Within ML-r2SCAN, SrTiF$_6$·2H$_2$O [P2$_1$/c] is found to have an effective mass (holes) of 22.2 m_0. ZnHfN$_2$ [P3m1] was studied in an ML model of a calculation of effective masses (r2SCAN on HSE06's structure, without spin-orbit coupling), where its average hole effective mass equals 0.65 m_0. Ta$_2$Bi$_8$BrClO$_{16}$ [R$\bar{3}$m] was studied in ML-r2SCAN+rVV10, where its effective mass (holes) equals 2.67 m_0. Within ML-r2SCAN+U+rVV10, Fr$_3$Mn$_2$Ni$_3$PbI$_{15}$ [P$\bar{1}$] is found to have an effective mass (holes) of 1.77 m_0. AlHfVO6 [P312] was studied in ML-r2SCAN, where its effective mass (holes) equals 1.73 m_0. CsRbZnBr4 [P21/m] was studied in ML-r2SCAN+rVV10, where its effective mass (holes) equals 1.35 m_0. Sr$_2$LaAl$_3$Sn$_2$O$_{12}$ [I4$_1$/acd] was studied in ML-r2SCAN+rVV10, where its effective mass (holes) equals 4.0 m_0. Within ML-r2SCAN, Al$_2$Sn$_2$S$_5$ [Pna2$_1$] is found to have an effective mass (holes) of 1.11 m_0. BeZnCu4O6 [Imm2] was studied in ML-r2SCAN, where its effective mass (holes) equals 2.13 m_0. rubidium orthovanadate (Rb$_3$VO$_4$) [R3c] was studied in ML-r2SCAN, where its effective mass (holes) equals 13.9 m_0. C$_8$H$_8$ClN$_3$O$_5$Ru [P$\bar{1}$] was studied in ML-r2SCAN+rVV10, where its effective mass (holes) equals 16.5 m_0. Within ML-r2SCAN+rVV10, CsNaCu2Se2 [C2/m] is found to have an effective mass (holes) of 0.87 m_0.